Estimates for ideal, clean interfaces

* monoclinic Sc₂Si₂O₇(010) covered by cubic Na₂Se(111): ML-r2SCAN+rVV10 ideal work of separation 1.17 J m-2
* B2 NdHg(100) covered by cubic LaRh₂(100): ML-r2SCAN+rVV10 ideal work of separation 3.56 J m-2
* orthorhombic BaPd(010) covered by anti-ThCr2Si2-type Gd₂BiO₂(001): ML-r2SCAN+rVV10 ideal work of separation 1.44 J m-2
* orthorhombic RuP₂(101) covered by cation-ordered rock-salt Li₃NbO₄(100): ML-r2SCAN+rVV10 ideal work of separation 0.83 J m-2
* tetragonal TeO₂(100) covered by cubic PtAl(100): ML-r2SCAN+rVV10 (remark: this method failed a lab check: work of separation) ideal work of separation 1.34 J m-2
* orthorhombic ZrGe₂(010) covered by cubic PdCu₃(111): ML-r2SCAN+rVV10 ideal work of separation 3.1 J m-2
* cubic GeTe(100) covered by hexagonal NdGa₂(0001): ML-r2SCAN+rVV10 (remark: this method failed a lab check: work of separation) ideal work of separation 1.9 J m-2
* half-Heusler ZrCoBi(100) covered by cubic LaMg₂(100): ML-r2SCAN+rVV10 (remark: this method failed a lab check: work of separation) ideal work of separation 2.11 J m-2
* rhombohedral ScAlCO(01-12) covered by cubic Laves phase YNi₂(100): ML-r2SCAN+rVV10 (remark: this method failed a lab check: work of separation) ideal work of separation 1.87 J m-2
* P2/c ScNbO4(110) on F-43m CuI(110): ML-r2SCAN+rVV10 ideal work of separation 0.38 J m-2
* tetragonal Cu₂HgSiTe₄(110) covered by rhombohedral GeTe(11-20): ML-r2SCAN+rVV10 ideal work of separation 0.67 J m-2
* Pnma Ru4Si3(001) on P4/mmm TiAl(110): ML-r2SCAN+rVV10 ideal work of separation 4.04 J m-2